# Output of a DFT surrogate for known or invented materials (not calculations)

Q: What does ML-r2SCAN give for Sb in Co at 750 K?
A: The Gibbs energy of GB segregation is -0.7 eV.

Q: What does ML-r2SCAN give for Ba in the Ir matrix (T = 400 K)?
A: The Gibbs energy of GB segregation is -2.7 eV.